## AlSiP₃ [Pnma, no. 62], Se substitutional on P
ML-hybrid DFT (HSE06) results
remark: further charges may be stable
(+/0) level relative to the valence band maximum: 0.81 eV

## CuLuCaSe₂S [Cmcm, no. 63]
ML-hybrid DFT (HSE06) results
predicted energy band gap: 1.94 eV

## amorphous Hf83La14Si3 oxynitride with 38% N
ML-r2SCAN with HSE06's shift results
remark: a learned potential made the glass; this method failed a lab check
predicted Tauc gap energy ET: 3.49 eV

## GaP/AlAsP (P content 68.75%) interface grown on GaAs(001)
ML-HSE06+SOC results
remark: this method failed a lab check
conduction-band edge of AlAs₀.₃₁₂₅P₀.₆₈₇₅ above that of GaP: -0.23 eV

## 1L-MoSSe (Se side down) contacted by NbS₂
ML-r2SCAN+rVV10 with HSE06 band edges results
remark: this method failed a lab check
barrier height ΦBn: 1.84 eV

## Sc₂Ti₂O₇ (scandium titanium oxide) [C2/m, no. 12], (010) slab, from the bulk band edges
ML-DFT (r2SCAN) results
valence band maximum below the vacuum level: 6.97 eV

## IrPt₄Au intermetallic [P4/mmm, no. 123]
ML-DFT (r2SCAN) results
shear elastic modulus: 66 GPa

## Be/β-Ga₂O₃(001) stack
ML-r2SCAN with HSE06 band edges results
remark: this method failed a lab check
barrier height ΦBn: -0.22 eV

## In₃AlBi₄ intermetallic [P-43m, no. 215], (100) slab
ML-RPBE results
surface energy γ: 0.22 J/m²

## orthorhombic Hf₃AlN(001)/B1 CdO(100) interface, lattice match 2
ML-r2SCAN+rVV10 with HSE06 band edges results
remark: this method failed a lab check
barrier height ΦBn: -1.07 eV

## Nd₃Y₂Cr₅O₁₅ (neodymium yttrium chromium oxide) [Pnma, no. 62]
ML-r2SCAN+U and HSE06 results
ion-clamped dielectric constant: 4.73

## Y2Pd4AuAs3 [P-4m2]
ML-DFT (r2SCAN) results
B0: 124 GPa

## Na₃Tl₃FeO₈ (sodium thallium iron oxide) [C2/m, no. 12]
ML-DFT (r2SCAN) results
ion-clamped dielectric constant: 5.24

## PdAu₄In intermetallic [C2/m, no. 12]
ML-DFT (r2SCAN) results
shear elastic modulus: 23.1 GPa

## Al0.1875Ga0.8125As0.4375P0.5625/In0.5Al0.5As on GaAs(001)
ML-HSE06+SOC results
remark: this method failed a lab check
conduction-band edge of In₀.₅Al₀.₅As above that of Al₀.₁₈₇₅Ga₀.₈₁₂₅As₀.₄₃₇₅P₀.₅₆₂₅: -0.11 eV

## amorphous SiO2/HfO2 with an oxide layer of 75% Ag and 25% Ga
ML-DFT (r2SCAN) results
remark: a learned potential made the glass; this method failed a lab check; the HfO2 is largely crystalline
threshold voltage shift ΔVth: -0.795 V

## amorphous Y42Hf37Zr21 oxide
ML-r2SCAN with HSE06's shift results
remark: a learned potential made the glass; this method failed a lab check
predicted Tauc gap energy ET: 5.35 eV

## BeGeN₂ [Pna2₁, no. 33], N antisite on the Ge site
ML-hybrid DFT (HSE06) results
remark: further charges may be stable
(0/−) level relative to the valence band maximum: 2.98 eV

## TiLi₃Au₁₂ intermetallic [P4/mmm, no. 123]
ML-DFT (r2SCAN) results
Drude plasma energy ħΩ_p: 4.62 eV

## Al [Fm-3m, no. 225], dilute Ti impurity
ML-DFT (r2SCAN) results
dissolution energy from the elemental solute: -1.15 eV

## melt-quenched amorphous In₃₉Se₄₆Zr₁₅
ML-r2SCAN+rVV10 results
remark: a learned potential made the glass
per-atom formation energy: -0.62 eV atom⁻¹

## Pd(001)–GeO₂(0001) (quartz type) interface
ML-r2SCAN+rVV10 with HSE06 band edges results
barrier height ΦBn: 0.57 eV

## Ca₃CdSe₄ (calcium cadmium selenide) [P-43m, no. 215]
ML-DFT (r2SCAN) results
B0: 38.4 GPa

## Fe₃Ru intermetallic [Pm-3n, no. 223], (111) slab
ML-RPBE results
hydrogen adsorption energy calculated with the RPBE functional: -0.57 eV

## GeSe [R3m, no. 160], at a temperature of 300 K
ML-r2SCAN+rVV10 results
isotopically pure κph: 4.6 W/m-K

## MgMnSnO₄ (magnesium manganese tin oxide) [Cm, no. 8], at a temperature of 300 K
ML-r2SCAN+U results
isotopically pure κph: 12.1 W/m-K

## Ag2AuGa2 [C2/c]
ML-DFT (r2SCAN) results
enthalpy of formation: -0.02 eV atom⁻¹

## melt-quenched amorphous Si₀.₄₂Al₀.₄₃Ti₀.₁₅O₁.₇₈₅
ML-r2SCAN+rVV10 results
remark: a learned potential made the glass
gravimetric density: 2.77 g/cc

## cubic PbF₂(111) deposited on tetragonal Bi₂O₂Te(101)
ML-r2SCAN+rVV10 with HSE06 band edges results
valence-band edge of PbF₂ above that of Bi₂O₂Te: -3.29 eV

## Ta4Ge [I-4]
ML-DFT (r2SCAN) results
shear elastic modulus: 72 GPa

## SrTiO₃/AgNbO₃ interface grown on KTaO₃(001)
an ML model of a dielectric-dependent hybrid+SOC results
remark: this method failed a lab check
conduction-band edge of AgNbO₃ above that of SrTiO₃: -0.61 eV

## solid solution of zinc in tungsten at a temperature of 600 K
ML-DFT (r2SCAN) results
Gibbs energy of GB segregation: -0.91 eV